A machine-learned model estimated all of the following values to approximate the stated functional; they are not calculations or measurements. Some random noise has been added.

The value we adopt for the ML-estimated HSE06 association energy (energy released on pairing, with all species neutral) of Sn at a site normally held by Mo in the first coordination shell of a vacancy on the Mo sublattice in monolayer MoS2 is 1.0 eV.
For the binding energy (energy released when two neutral defects form a neutral pair) for the nearest-neighbour configuration of N substituting for S and Ru occupying one Mo site in monolayer MoS2, the ML-estimated HSE06 value is about 1.1 eV.
At the ML-estimated HSE06 level, the defect binding energy (pair and separate parts all uncharged, positive means bound) for a complex of the S-on-Se substitution and Zn occupying one W site at nearest-neighbour separation in WSe2 (P63/mmc) is about 0.73 eV.
In this work, the defect-pair binding energy (all species neutral, positive for attraction) for one Ca atom in place of a host Ge atom directly beside one N atom in place of a host O atom in GeO2 (P3121) at the ML-estimated HSE06 level is 1.7 eV.
ML-estimated HSE06 puts the defect-pair binding energy (all species neutral, positive for attraction) for a complex of a single Co interstitial and Mg at a site normally held by Ga at nearest-neighbour separation in GaN at about 3.7 eV.
Estimated defect-defect binding energy for interstitial Li as a nearest neighbour of one La atom in place of a host W atom in bulk 2H-WSe2 (remark: all defects neutral) (ML-estimated HSE06): 1.8 eV.
With the ML-estimated HSE06 functional, the pair stabilization energy (energy saved by combining two neutral defects into a neutral complex) for Pt on the B sublattice next to F substituting for As in zinc-blende BAs works out to 2.52 eV.
The ML-estimated HSE06 result for the pair stabilization energy (energy saved by combining two neutral defects into a neutral complex) of the centre in bulk 2H-WSe2 resulting from the capture of the B_i defect by a single Se vacancy is 2.9 eV.
The pair binding energy (energy of the isolated neutral defects minus that of the neutral pair) that ML-estimated HSE06 assigns to the nearest-neighbour configuration of one Co atom in an interstitial position and a single Cl interstitial in GaSb is 0.61 eV.
The value we adopt for the ML-estimated HSE06 defect-pair binding energy (all species neutral, positive for attraction) of a pair of adjacent defects in monolayer MoTe2 comprising Cr occupying one Te site and the Na adatom is 0.9 eV.
Going by ML-estimated HSE06, the pair stabilization energy (energy saved by combining two neutral defects into a neutral complex) for InGaAs2 containing a vacant In site and interstitial Li as nearest neighbours should be 1.9 eV.
When Fe occupying one Zr site and an interstitial Cu atom on neighbouring sites in zircon, ZrSiO4 (remark: all defects neutral) is treated with ML-estimated HSE06, the pair binding energy is 6.2 eV.
Density functional theory with ML-estimated HSE06 puts the pair binding strength (energy by which the neutral pair lies below its separate neutral constituents) for the nearest-neighbour pair of the Ta_i defect and W substituting for Ga in Ga2O3 (C2/m) at about -0.21 eV.
ML-estimated HSE06 puts the binding energy (cost of moving the two defects far apart, all species neutral) for the 1NN complex of F occupying one O site with interstitial Ta in bixbyite In2O3 at -0.7 eV.
ML-estimated HSE06 | a single Sc interstitial and substitutional Hf on the W site on neighbouring sites in bulk 2H-WS2 | binding energy (separated minus paired, all defects neutral) | 1.91 eV
As for substitutional Sb on the Mo site as a nearest neighbour of Sb on the Se sublattice in monolayer MoSe2, the binding energy (drop in energy from two distant neutral defects to one neutral pair) with ML-estimated HSE06 comes out at about 0.83 eV.
For reference, the ML-estimated HSE06 binding energy (cost of moving the two defects far apart, all species neutral) for the nearest-neighbour configuration of a single Al adatom and a single Co atom replacing W in monolayer WS2 is 3.1 eV.
